This document contains no calculations or measurements, only machine-learned estimates of what each named method would give. Some random noise has been added.

The neutral-state binding energy for a single C atom replacing Ge directly beside substitutional Si in Ge (Fd-3m), according to estimated HSE06, is 0.4 eV.
The estimated HSE06 prediction for the attachment energy (one extra neutral interstitial joining a neutral cluster, positive if bound) of an extra Zn atom between lattice sites trapped by a vacant site bordered by three Se in substitutional positions in Ge (Fd-3m) is 2.40 eV.
For Si containing a single N interstitial attached to a dopant-vacancy complex of composition Bi3V, the capture energy (drop in energy on adding one neutral interstitial to the neutral cluster) at the estimated HSE06 level of theory is 1.8 eV.
The interface segregation energy for Sn occupying one Ge site at the interface between ZrGe and Ge(110) (remark: an idealized interface), according to estimated r2SCAN, is -0.7 eV.
We consider one Fe atom adsorbed on the sheet immediately neighbouring the Ru adatom in monolayer MoTe2, for which the estimated HSE06 binding energy (energy released when two neutral defects form a neutral pair) is 0.8 eV.
At the estimated r2SCAN+rVV10 level, the film-substrate work of separation (including relaxation, with the impurity remaining on the surface where it is more stable) for Ir(001)/B-type pentoxide-type Ta2O5(110) with an amount of O equivalent to 0.40 ML between film and substrate (remark: this method failed a lab check: a work of adhesion's change between two substrates) is 1.13 J/m2.
Property: dopant segregation energy (positive if the dopant prefers the semiconductor interior to every interface site); system: the Ta2Ni (relaxed from COD 1524530)/Ge(001) heterointerface hosting interstitial Ti (remark: an idealized interface); estimated r2SCAN value: -2.39 eV.
